Calculated results with some random noise added

## β-Ga2O3, nearest-neighbour pair of the Ge-on-Ga substitution and the S-on-O substitution
approximate HSE06 results
remark: Ge_Ga–S_O(+5) may not be converged; the host may rearrange around Ge_Ga–S_O(+5); S_O(+4) may not be converged; the host may rearrange around S_O(+4)
fixed-charge binding energy (q = +5): -1.66 eV

## monoclinic HfO2 (P21/c), single Y atom replacing Hf directly beside one Y atom in place of a host Hf atom
approximate HSE06 results
remark: the host may rearrange around Y_Hf–Y_Hf(+1); the host may rearrange around Y_Hf(+1)
complex binding energy, Y_Hf(0) + Y_Hf(+1) → Y_Hf–Y_Hf(+1): 0.37 eV